Learned estimates of DFT results for possibly hypothetical materials

amorphous Si₀.₅₃Y₀.₃₈Ta₀.₀₉O₁.₁₃N₀.₄₈; ML-HSE06 (remark: a learned potential made the glass); predicted bandgap with tail states 4.12 eV
amorphous (SiO₂)₀.₈₄₇(SrO)₀.₁₃₃(Al₂O₃)₀.₀₂; ML-HSE06 (remark: a learned potential made the glass); predicted bandgap with tail states 5.55 eV
amorphous (MgO)₀.₈₃(Ta₂O₅)₀.₁₇; ML-HSE06 (remark: a learned potential made the glass); predicted bandgap with tail states 4.94 eV
amorphous Ge15As14Sb24S34Se13; ML-r²SCAN+D3 (remark: a learned potential made the glass); predicted band gap (tail states excluded) 1.53 eV